Rough figures, taken from calculations and perturbed at random

Within approximate HSE06, Cl on O's site next to Ga on Zr's site in monoclinic ZrO2 (remark: the host may rearrange around Cl_O–Ga_Zr(+4); the host may rearrange around Cl_O(+3); the host may rearrange around Ga_Zr(+1)) is found to have a binding energy for Cl_O(+3) + Ga_Zr(+1) → Cl_O–Ga_Zr(+4) of 2.32 eV.